Output of a DFT surrogate for real and hypothetical materials (not calculations):

ML-r2SCAN+rVV10 run on cobalt (0001)/MnP-type platinum silicide (011) (remark: this method failed a lab check) finished: work of separation (WoS) = 3.19 J m⁻²
ML-r2SCAN+rVV10 run on thallium (0001)/rock salt-type tantalum carbide (110) (remark: this method failed a lab check) finished: work of separation (WoS) = 1.96 J m⁻²
ML-r2SCAN+rVV10 run on gold (111)/rock salt-type strontium oxide (001) (remark: this method failed a lab check) finished: work of separation (WoS) = 0.84 J m⁻²
ML-r2SCAN+rVV10 run on Al3Sc(111) on Ti-ended Ti5Si3(0001) (Mn5Si3 structure) (remark: this method failed a lab check) finished: work of separation (WoS) = 2.62 J m⁻²